# Neural-network predictions for real and hypothetical materials (not first-principles results)

With ML-r2SCAN+rVV10, we obtain for GeS2 in Pbam a conduction-band effective mass of 0.5 mₑ.

With ML-r2SCAN+U, we obtain for Rb7Mo3O13 in P-1 a conduction-band effective mass of 28 mₑ.

Calculations on C11H17CdCl2N3 in P-1 with ML-r2SCAN+rVV10 yield a conduction-band effective mass of 6 mₑ.

Calculations on beryllium selenate in I-4 with ML-r²SCAN yield a conduction-band effective mass of 0.7 mₑ.

With ML-r²SCAN, we obtain for Na2Be2Si3O9 in Pnma a conduction-band effective mass of 0.5 mₑ.

Calculations on CsZnAlCl6 in Imma with ML-r²SCAN yield a conduction-band effective mass of 0.5 mₑ.

Calculations on Sr15Ta2Te2O32 in R3m with ML-r²SCAN yield a conduction-band effective mass of 0.9 mₑ.

Calculations on TlSb4O6Br in P6/mmm with ML-r2SCAN+rVV10 yield a conduction-band effective mass of 0.6 mₑ.